Estimates, from a fitted model

Columns: ML-estimated formation enthalpy [eV/at.]; ML-estimated bulk modulus [GPa]; ML-estimated microhardness [gigapascals]; ML-estimated mean atomic volume [Å³]; ML-estimated thermal conductivity [W/(m K)]
Ca7Cl12Br2 -2.70 25.0 0.71 28.3 1.77
bromine monochloride (P21/c) -0.12 7.5 0.446 30.6 1.21
MgMo 0.15 104 2.47 17.99 32.6
GePt2 -0.39 198 4.08 16.12 67
Rb2Dy2Se7 -1.43 32.0 1.76 29.4 1.03
FeRe -0.01 293 8.1 12.84 36.3
CoI3 -0.26 14.0 1.23 33.9 1.08
Co4S -0.13 166 4.22 11.81 3.89
Na2TiO3 -2.68 65 3.75 13.04 2.85
Cd3Ni -0.05 86 1.92 17.82 72
neodymium dioxide -3.24 156 6.9 13.93 4.62
YbYO3 -3.87 153 9.4 13.86 4.39
Sn3.908Si0.1P2.92 -0.12 48.6 1.86 23.3 13.9
EuIn3 -0.49 48.1 1.06 26.1 24.1
Sr3ZnIn2Ag2S8 -1.30 53 2.27 23.7 0.83
Zn2P6 -0.26 67 7.2 18.43 5.0